A fitted model's guesses for materials that may not exist (not calculations)

Calculations on ordered KBa0.5Ca0.5Bi2 (P4/nmm) with ML-r2SCAN+rVV10 yield an E_f of -0.70 eV per atom.
With ML-DFT (r2SCAN), we obtain for NaPtPb2 (Cmcm) an E_f of -0.30 eV per atom.
Calculations on Sr4ThTi4Ge4H5F (Fmmm) with ML-DFT (r2SCAN) yield an E_f of -0.91 eV per atom.
Calculations on Ba2Rh4SnSb3 (P-4m2) with ML-DFT (r2SCAN) yield an E_f of -0.76 eV per atom.
With ML-r2SCAN+rVV10, we obtain for Bi2HgS4 (C2/m) an E_f of -0.37 eV per atom.
Calculations on Cs3PKrF9 (R3m) with ML-r2SCAN+rVV10 yield an E_f of -2.60 eV per atom.
Calculations on Y8NiPt2 (C2/m) with ML-DFT (r2SCAN) yield an E_f of -0.56 eV per atom.
With ML-r2SCAN+rVV10, we obtain for CsAg2VSe4 (Ama2) an E_f of -0.73 eV per atom.
With ML-DFT (r2SCAN), we obtain for La5Y4Pd4 (Amm2) an E_f of -0.52 eV per atom.
With ML-r2SCAN+rVV10, we obtain for FrSiAs (R3m) an E_f of -0.30 eV per atom.
With ML-r2SCAN+rVV10, we obtain for Fr6AtBr3Cl (C2/m) an E_f of -1.74 eV per atom.
With ML-DFT (r2SCAN), we obtain for La2Mo3S12 (P-1) an E_f of -1.17 eV per atom.
Calculations on TaPd5Al (P4/mmm) with ML-DFT (r2SCAN) yield an E_f of -0.61 eV per atom.
Calculations on C19H14O2 (P-1) with ML-r2SCAN+rVV10 yield an E_f of -0.07 eV per atom.
With ML-r2SCAN+rVV10, we obtain for C17H14ClNO (P21) an E_f of -0.07 eV per atom.
With ML-DFT (r2SCAN), we obtain for Dy8In3BTeO3 (C2/m) an E_f of -1.64 eV per atom.